# Surrogate-model predictions (not calculations)

Within ML-r2SCAN meta-GGA, Sc3NiO6 (space group R-3) is found to have a cohesive energy of 6.5 eV/atom.

Within ML-r2SCAN+rVV10, KNaAg4B2Se6 (space group Ama2) is found to have a cohesive energy of 3.5 eV/atom.

Within ML-r2SCAN+rVV10, Mg3MnSe4 (space group P-43m) is found to have a cohesive energy of 3.8 eV/atom.

Ni5Ge3 (space group P6322) was studied in ML-r2SCAN meta-GGA, where its cohesive energy equals 4.6 eV/atom.

Within ML-r2SCAN+rVV10, NiS2F2 (space group P-1) is found to have a cohesive energy of 3.7 eV/atom.

Within ML-r2SCAN meta-GGA, Mg2MoO5 (space group I41/amd) is found to have a cohesive energy of 5.4 eV/atom.

Rb2CaWO2(PO4)2 (space group C2) was studied in ML-r2SCAN meta-GGA, where its cohesive energy equals 5.6 eV/atom.

Within ML-r2SCAN meta-GGA, ordered Ca0.5Sr0.5PtP (space group Pmc21) is found to have a cohesive energy of 4.9 eV/atom.